| Formula | Space group | Theory | vib. free energy (100 K) [meV atom⁻¹] |
|---|---|---|---|
| TlAcMo2O8 | #126 | ML-r²SCAN | 57.9 |
| Ni3GeB | #221 | ML-r²SCAN | 40.2 |
| Sr5Te4O | #139 | ML-r2SCAN+rVV10 | 14.4 |
| CdGa2S4 | #12 | ML-r²SCAN | 33.9 |
| MgCuF4 | #140 | ML-r²SCAN | 53.8 |
| Ta4W5 | #87 | ML-r²SCAN | 24.0 |
| CaLu5Sc5SiO18 | #8 | ML-r2SCAN+rVV10 | 65.6 |
| Ca3As4 | #43 | ML-r2SCAN+rVV10 | 23.7 |